Estimates for ideal, clean interfaces

formula; functional; remark; work of separation W_sep [J m⁻²]
Fd-3m LaRh2(110) on I4mm BaSrTi2O6(100) [perovskite (110)]; ML-estimated r²SCAN+rVV10; this method failed a lab check: work of separation; 1.87
pyrite CuS₂(100)/tetragonal BaTiO₃(100) interface; ML-estimated r²SCAN+rVV10; this method failed a lab check: work of separation; 0.71
face-centered cubic Pt(110)/cubic RuS₂(100) interface; ML-estimated r²SCAN+rVV10; this method failed a lab check: work of separation; 2.54
Fm-3m Mg2Ge(111) on P-3m1 Nd2O3(0001); ML-estimated r²SCAN+rVV10; -; 0.91
hexagonal AlB₂(0001)/cubic HfO₂(111) interface; ML-estimated r²SCAN+rVV10; this method failed a lab check: work of separation; 1.01
monoclinic NbTe₂(10-1)/tetragonal TiGa₃(112) interface; ML-estimated r²SCAN+rVV10; -; 0.88
C2/m Sr2Ru3O10(10-1) on I4/mmm BaO2(001); ML-estimated r²SCAN+rVV10; this method failed a lab check: work of separation; 0.66
α-GaF₃(0001)/rhombohedral NiBr₂(0001) interface; ML-estimated r²SCAN+rVV10; -; 0.19
tetragonal CoPt(100)/half-Heusler TaRuSb(110) interface; ML-estimated r²SCAN+rVV10; this method failed a lab check: work of separation; 3.81
MAX-phase Zr₂InN(0001)/hexagonal Zr₅Al₃C(0001) interface; ML-estimated r²SCAN+rVV10; -; 3.51
tetragonal TiAl₃(101)/cubic Na₂Se(110) interface; ML-estimated r²SCAN+rVV10; this method failed a lab check: work of separation; 0.92
orthorhombic BiTaO₄(110)/orthorhombic BiNbO₄(110) interface; ML-estimated r²SCAN+rVV10; -; 1.82
Fd-3m LiZn(100) on I4/mcm W5Si3(100); ML-estimated r²SCAN+rVV10; -; 2.4
chalcopyrite AgGaTe₂(110)/cubic RbI(100) interface; ML-estimated r²SCAN+rVV10; -; 0.18
hexagonal TaB₂(0001)/hexagonal YCu₅(10-10) interface; ML-estimated r²SCAN+rVV10; -; 3.62
B1 KF(100)/PuBr3-type DyCl₃(001) interface; ML-estimated r²SCAN+rVV10; -; 0.14